* Si0.15625Ge0.75Sn0.09375/AlAs0.5P0.5 on Si(110): ML-HSE06+SOC (remark: this method failed a lab check) valence-band edge of Si0.15625Ge0.75Sn0.09375 above that of AlAs0.5P0.5 1.62 eV
* CdSe/Al0.625Ga0.375As0.6875Sb0.3125, pseudomorphic on In0.875Ga0.125As(001): ML-HSE06+SOC (remark: this method failed a lab check) valence-band edge of CdSe above that of Al0.625Ga0.375As0.6875Sb0.3125 -1.00 eV
* In0.125Ga0.875As/Al0.4375Ga0.5625P0.5625Sb0.4375, pseudomorphic on GaAs(110): ML-HSE06+SOC (remark: this method failed a lab check) valence-band edge of In0.125Ga0.875As above that of Al0.4375Ga0.5625P0.5625Sb0.4375 -0.08 eV
* In0.1875Al0.1875Ga0.625As/Al0.0625In0.9375As0.75Sb0.25, pseudomorphic on Zn0.5625Cd0.4375Se(110): ML-HSE06+SOC (remark: this method failed a lab check) valence-band edge of In0.1875Al0.1875Ga0.625As above that of Al0.0625In0.9375As0.75Sb0.25 -0.56 eV
* AlAs0.1875Sb0.8125/In0.25Al0.75As, pseudomorphic on InP(110): ML-HSE06+SOC (remark: this method failed a lab check) valence-band edge of AlAs0.1875Sb0.8125 above that of In0.25Al0.75As 0.69 eV
* AlAs0.875P0.125/AlAs, pseudomorphic on InAs(001): ML-HSE06+SOC (remark: this method failed a lab check) valence-band edge of AlAs0.875P0.125 above that of AlAs 0.00 eV
* Al0.3125Ga0.6875Sb/Al0.1875Ga0.8125As on InAs(001): ML-HSE06+SOC (remark: this method failed a lab check) valence-band edge of Al0.3125Ga0.6875Sb above that of Al0.1875Ga0.8125As 0.26 eV
* In0.375Ga0.625P/InP, pseudomorphic on GaP0.5625Sb0.4375(001): ML-HSE06+SOC (remark: this method failed a lab check) valence-band edge of In0.375Ga0.625P above that of InP 0.00 eV
* GaN/In0.3125Al0.6875N, pseudomorphic on AlN(10−10): ML-HSE06+SOC (remark: this method failed a lab check) valence-band edge of GaN above that of In0.3125Al0.6875N 0.01 eV
* Ge/In0.375Al0.625P, pseudomorphic on In0.3125Al0.6875P(001): ML-HSE06+SOC (remark: this method failed a lab check) valence-band edge of Ge above that of In0.375Al0.625P 1.44 eV
* In0.375Ga0.625As0.875Sb0.125/In0.875Ga0.125P, pseudomorphic on In0.75Al0.25As(001): ML-HSE06+SOC (remark: this method failed a lab check) valence-band edge of In0.375Ga0.625As0.875Sb0.125 above that of In0.875Ga0.125P 0.50 eV
* GaP/GaN, pseudomorphic on AlN(0001): ML-HSE06+SOC (remark: this method failed a lab check) valence-band edge of GaP above that of GaN 0.45 eV
* In0.5625Ga0.4375As/In0.4375Ga0.5625P0.5Sb0.5, pseudomorphic on GaSb(001): ML-HSE06+SOC (remark: this method failed a lab check) valence-band edge of In0.5625Ga0.4375As above that of In0.4375Ga0.5625P0.5Sb0.5 -0.13 eV
* AlSb/Al0.3125Ga0.6875Sb, pseudomorphic on CdS0.125Se0.875(001): ML-HSE06+SOC (remark: this method failed a lab check) valence-band edge of AlSb above that of Al0.3125Ga0.6875Sb -0.31 eV
* InAs/In0.75Ga0.25As0.6875P0.3125, pseudomorphic on InP(001): ML-HSE06+SOC (remark: this method failed a lab check) valence-band edge of InAs above that of In0.75Ga0.25As0.6875P0.3125 0.24 eV
* Al0.875Ga0.125As0.875P0.125/In0.1875Al0.3125Ga0.5As on GaAs(001): ML-HSE06+SOC (remark: this method failed a lab check) valence-band edge of Al0.875Ga0.125As0.875P0.125 above that of In0.1875Al0.3125Ga0.5As -0.46 eV